## K3CdIn3Hg7S16 (Pnma)
ML-hybrid DFT (HSE06) results
high-frequency dielectric constant: 5.35

## LiYRuH6 (F-43m)
ML-DFT (r2SCAN) results
high-frequency dielectric constant: 5.09

## MgHgC2O6 (C2/c, no. 15)
ML-DFT (r2SCAN) results
electronic contribution to the dielectric constant from r2SCAN: 3.28

## CaMgSe2 (R3m, no. 160)
ML-DFT (r2SCAN) results
high-frequency dielectric constant: 5.13

## Al7CoAsP7O32 (Cmcm, no. 63)
ML-hybrid DFT (HSE06) results
high-frequency dielectric constant: 2.89

## InAl3P4 (P2/c)
ML-DFT (r2SCAN) results
high-frequency dielectric constant: 8.4

## K2LiNbS4 (P-1, no. 2)
ML-hybrid DFT (HSE06) results
high-frequency dielectric constant: 3.82

## Sr2ZnCoO4 (R-3, no. 148)
ML-HSEsol results
high-frequency dielectric constant: 3.75

## Hf5Mg2ZrO15 (P-1, no. 2)
ML-DFT (r2SCAN) results
electronic contribution to the dielectric constant from r2SCAN: 4.38

## Ba4MgGe2N6 (Fddd)
ML-hybrid DFT (HSE06) results
high-frequency dielectric constant: 5.31

## KCOF3 (P-3m1)
ML-DFT (r2SCAN) results
electronic contribution to the dielectric constant from r2SCAN: 1.87

## KRbFe6Te7O7 (C2)
ML-HSE06, on the structure from r²SCAN+U results
high-frequency dielectric constant: 6.83

## NaAgCdSe2 (P2/m)
ML-r²SCAN and r²SCAN+rVV10 results
high-frequency dielectric constant: 6.55

## Mg3B2S6 (C2/c, no. 15)
ML-hybrid DFT (HSE06) results
high-frequency dielectric constant: 4.47

## GaFeAg2S2O2 (Imma, no. 74)
ML-hybrid DFT (HSE06) results
high-frequency dielectric constant: 7.30

## Ra2BN2F (Pnma, no. 62)
ML-hybrid DFT (HSE06) results
high-frequency dielectric constant: 3.60

## Ag3Al(PO4)2 (C2/m, no. 12)
ML-HSE06, on the structure from r²SCAN results
HSE06 electronic dielectric constant: 3.39

## Cs2Li(NH2)3 (P42/m, no. 84)
ML-hybrid DFT (HSE06) results
high-frequency dielectric constant: 2.80

## Cs6Mn2I5F5 (Amm2, no. 38)
ML-hybrid DFT (HSE06) results
high-frequency dielectric constant: 2.81

## GdZnAlO4 (R3m, no. 160)
ML-HSE06, on the structure from r²SCANh results
HSE06 electronic dielectric constant: 3.52

## BiSc3(AlO3)4 (R3, no. 146)
ML-DFT (r2SCAN) results
electronic contribution to the dielectric constant from r2SCAN: 4.36

## CdBr2 (P3m1, no. 156)
ML-r²SCAN and r²SCAN+rVV10 results
high-frequency dielectric constant: 3.85

## SrCa(WO4)2 (Pca21, no. 29)
ML-hybrid DFT (HSE06) results
high-frequency dielectric constant: 3.29

## Nowotny–Juza LiZnN
ML-hybrid DFT (HSE06) results
high-frequency dielectric constant: 5.71

## HgCu(TeO4)(OH) (P21/m, no. 11)
ML-hybrid DFT (HSE06) results
high-frequency dielectric constant: 4.20

## CsRhO2 (Cmcm, no. 63)
ML-hybrid DFT (HSE06) results
high-frequency dielectric constant: 4.48

## Al3TlInGa3Sb8 (P-1, no. 2)
ML-hybrid DFT (HSE06) results
high-frequency dielectric constant: 13.4

## Zn2GeSiN4 (Pmn21)
ML-hybrid DFT (HSE06) results
high-frequency dielectric constant: 4.85

## NaLiY2O4 (P21/m, no. 11)
ML-DFT (r2SCAN) results
electronic contribution to the dielectric constant from r2SCAN: 3.38

## Na8ZnMn2O3F8 (P3m1, no. 156)
ML-r²SCAN+U and HSE06 results
high-frequency dielectric constant: 2.30

## Lu2Zn4ThO4S5 (I-4m2, no. 119)
ML-r²SCAN and HSE06 results
high-frequency dielectric constant: 5.11

## C8H15ClFNO4 (P-1, no. 2)
ML-DFT (r2SCAN) results
electronic contribution to the dielectric constant from r2SCAN: 2.38